These calculated values have been blurred a little, so none is exact.

With the approximate HSE06 functional, the metastable transition level below conduction band (-1/-2) for a fluorine–lanthanum defect pair (F_O–La_Zr) in HZO (HfZrO4) (Pc, No. 7, an ordered alloy) (remark: F_O–La_Zr(-2) has rearranged away from the named sites; the host may rearrange around F_O–La_Zr(-2)) works out to 0.03 eV.
For Zr6FeAl2 on 4H-SiC(000-1) (remark: this method failed its lab check), the electron barrier expected from approximate r2SCAN with HSE06 band edges is 2.8 eV.
The migration barrier (in all three dimensions) that approximate r2SCAN assigns to zirconium-vacancy-assisted migration of zirconium-site gallium in rocksalt zirconium mononitride (remark: The lowest form has the vacancy as far from the guest as the definition allows, so they may repel, and be kept together only by the definition) is about 3.67 eV.
Entry for a Σ3(112) GB in Mo with S segregated to both the large- and small-volume substitutional sites: approximate r2SCAN segregation energy per defect = -1.4 eV.
The entry for a boron dopant on a beryllium site in wurtzite beryllia (P63mc, No. 186) records the approximate HSE06 metastable transition level below conduction band (-1/-2) as about 0.4 eV.
Approximate HSE06 predicts the transition level below conduction band (+1/0) for a chlorine–nitrogen defect pair (Cl_O–N_O) in β-gallia to be about 2.32 eV.
The short answer is that the approximate r2SCAN+rVV10 with HSE06 band edges conduction offset (film less substrate) for the AgCu2PS4(010)/SrTiO3(100) interface is about -0.2 eV.
The short answer is that the approximate r2SCAN lowest energy found relative to the nearest pair (charge -1, 4.56 Å apart) for a strontium–tantalum defect pair (Sr_Zr–Ta_Zr) in monoclinic zirconium oxide is about 0.43 eV.
Applied to Al on Zr's site next to N on O's site in monoclinic ZrO2 (P21/c), approximate r2SCAN gives the lowest energy found relative to the nearest pair (charge -2, 4.47 Å apart) as 0.0 eV.
